Mg(NO3)2 (magnesium dinitrate) [Pa-3] / ML-r2SCAN meta-GGA (remark: without LO-TO splitting) / ω_max(Γ) 1499 1/cm
Ca3WO6 (tricalcium tungstate) [R3] / ML-HSE06 hybrid DFT (remark: without LO-TO splitting) / ω_max(Γ) 811 1/cm
Nb3V3GeW3Au4 [R3m] / ML-r2SCAN meta-GGA (remark: without LO-TO splitting) / ω_max(Γ) 271 1/cm
Li4Si2SN2O6 [P-31c] / ML-r2SCAN meta-GGA (remark: without LO-TO splitting) / ω_max(Γ) 1203 1/cm
Ra10(PO4)6S [P-3] / ML-r2SCAN meta-GGA (remark: without LO-TO splitting) / ω_max(Γ) 1082 1/cm
Sr5Ta2O10 [Cmc21] / ML-r2SCANh (remark: without LO-TO splitting) / ω_max(Γ) 842 1/cm
Ba2ZrTe4 [I4/mmm] / ML-r2SCAN+rVV10 (remark: without LO-TO splitting) / ω_max(Γ) 189 1/cm
ordered La21Y3Ta3.5Nb0.5Ag4 [R-3m] / ML-r2SCAN meta-GGA (remark: without LO-TO splitting) / ω_max(Γ) 157 1/cm
K3NbO(AsO4)2 [Pnma] / ML-r2SCANh (remark: without LO-TO splitting) / ω_max(Γ) 994 1/cm
lithium beryllium oxide (Li6Be8O11) [P-1] / ML-r2SCAN meta-GGA (remark: without LO-TO splitting) / ω_max(Γ) 1071 1/cm
lithium titanium phosphide (Li11TiP5) [Cm] / ML-r2SCAN meta-GGA (remark: without LO-TO splitting) / ω_max(Γ) 511 1/cm
Ba2ZnCoO2Te2 [P3m1] / ML-r2SCAN+rVV10 (remark: without LO-TO splitting) / ω_max(Γ) 572 1/cm
nickel hafnium oxide (NiHfO3) [R3c] / ML-r2SCAN meta-GGA (remark: without LO-TO splitting) / ω_max(Γ) 737 1/cm
SrPbHf2Se2S4 [Pmn2_1] / ML-HSEsol (remark: without LO-TO splitting) / ω_max(Γ) 376 1/cm
chromium oxide (Cr16O23) [C2] / ML-r2SCAN+U (remark: without LO-TO splitting) / ω_max(Γ) 698 1/cm
La2O2Se (lanthanum oxyselenide) [P6_3/mmc] / ML-r2SCAN meta-GGA (remark: without LO-TO splitting) / ω_max(Γ) 437 1/cm
strontium nickel cobalt fluoride (SrNiCo2F8) [P-1] / ML-r2SCAN+U (remark: without LO-TO splitting) / ω_max(Γ) 495 1/cm
MgCd3Si4Ag8Se16 [Pmn21] / ML-r2SCAN meta-GGA (remark: without LO-TO splitting) / ω_max(Γ) 443 1/cm
Ba4AlSi2B3O12 [Imm2] / ML-r2SCAN+U (remark: without LO-TO splitting) / ω_max(Γ) 1323 1/cm
magnesium niobium selenide (MgNb4Se8) [Pmm2] / ML-r2SCAN meta-GGA (remark: without LO-TO splitting) / ω_max(Γ) 323 1/cm
La2AlSN3 [P3_1] / ML-r2SCAN meta-GGA (remark: without LO-TO splitting) / ω_max(Γ) 838 1/cm
Ta2Cr2B4W [Immm] / ML-r2SCAN meta-GGA (remark: without LO-TO splitting) / ω_max(Γ) 723 1/cm
Ba2TiAg2H2S6 [P-1] / ML-r2SCAN+rVV10 (remark: without LO-TO splitting) / ω_max(Γ) 2387 1/cm
Mg2Al2Te2S3 [P-3m1] / ML-r2SCAN+rVV10 (remark: without LO-TO splitting) / ω_max(Γ) 568 1/cm